Be₂Si₂AsP₃ [P3m1, trigonal]; ML-DFT-r2SCAN; largest piezoelectric energy harvesting (PEH) figure of merit: 0.32 GPa
Al15Fe2Pd2S26 [P1]; ML-DFT-r2SCAN; max. atomic moment: 3.42 μ_B
Ir₃TaMg₂ [Cmmm, orthorhombic]; ML-DFT-r2SCAN; Poisson ratio (ν): 0.285
CsSmGeSe4 [P212121]; ML-r2SCAN+rVV10 shifted to the HSE06 gap; static electronic birefringence: 0.113
Al2CS [I-42d], at 300 K; ML-DFT-r2SCAN; phonon frequency below which 50% of the heat is carried: 130 cm⁻¹
BaVNi [P63/mmc]; ML-DFT-r2SCAN; Debye temperature T_D: 186 K
TiPd3As2 [C2/m]; ML-DFT-r2SCAN; ρ_0 × λ: 27.9 ×10⁻¹⁶ Ω m²
Au₆Pd₂CuIn [P2₁, monoclinic]; ML-DFT-r2SCAN; D(E_F): 0.312 per eV per atom
Mg8NbIn5Au3 [P63/mmc]; ML-DFT-r2SCAN; density of states at the Fermi level: 0.369 per eV per atom
GaCoSn₆SbRh₄ [Cm, monoclinic]; ML-DFT-r2SCAN; spectral reflectance R(λ) at 550 nm: 50.7 %
CuCrO₄ (copper chromate) [I4₁/a, tetragonal]; ML-DFT-HSE06; cell volume per atom: 11.2 Å3/atom
PdV2S5 [C2/m]; ML-DFT-r2SCAN; single-crystal elastic constant C13: 34 GPa
IrRuY₄ [P4/mmm, tetragonal]; ML-DFT-r2SCAN; visible transmittance T_vis at a film thickness of 10 nm: 33.5 %
Y2MgAu9Zn2 [C222]; ML-DFT-r2SCAN; negative of the ratio of the real to the imaginary part of the permittivity at 633 nm: 0.58
InTiHfN [P3̄m1, trigonal]; ML-DFT-r2SCAN; plasma frequency along the direction where it is highest: 3.47 eV
MgZn2TcP4H4O17 [C2/c]; ML-r2SCAN shifted to the HSE06 gap; Abbe coefficient: 47.8